In0.5Al0.5Sb/Al0.5Ga0.5Sb on InAs(110) was studied in ML-HSE06+SOC (remark: this method failed a lab check), where its valence band offset ΔEv (positive if lower in Al0.5Ga0.5Sb) equals 0.17 eV. Al0.1875Ga0.8125As/AlP on AlAs(001) was studied in ML-HSE06+SOC (remark: this method failed a lab check), where its valence band offset ΔEv (positive if lower in AlP) equals 0.80 eV. Si0.0625Ge0.9375/Ge0.96875Sn0.03125 on GaAs(110) was studied in ML-HSE06+SOC (remark: this method failed a lab check), where its valence band offset ΔEv (positive if lower in Ge0.96875Sn0.03125) equals -0.12 eV. the junction between In0.5Al0.5As0.875P0.125 and InxGa1−xAs (x = 0.25), pseudomorphic on In0.5Al0.5As0.5P0.5(001) was studied in ML-HSE06+SOC (remark: this method failed a lab check), where its valence band offset ΔEv (positive if lower in In0.25Ga0.75As) equals -0.29 eV.